Surrogate-model predictions for materials that may not exist:

[ML-r2SCAN] As₉C₄Mo₃ in No. 187: magnitude of the spin polarisation P at the Fermi energy = 8 %